Machine-learning estimates, not calculations

[surrogate r²SCAN+rVV10] CaIn2P2(0001) [P63/mmc] on an alumina(0001) [R-3c] substrate: work of separation (WoS) = 0.9 J/m2
[surrogate r²SCAN+rVV10] potassium(110) [Im-3m] on a potassium selenide (110) [Fm-3m] substrate (remark: this method failed a lab check: work of separation): work of separation (WoS) = 0.3 J/m2
[surrogate r²SCAN+rVV10] ytterbium disilicide (11-21) [P6/mmm] on a diiridium phosphide (110) [Fm-3m] substrate: work of separation (WoS) = 3.4 J/m2
[surrogate r²SCAN+rVV10] titanium ditelluride (0001) [P-3m1] on a nickel disilicide (111) [Fm-3m] substrate: work of separation (WoS) = 0.8 J/m2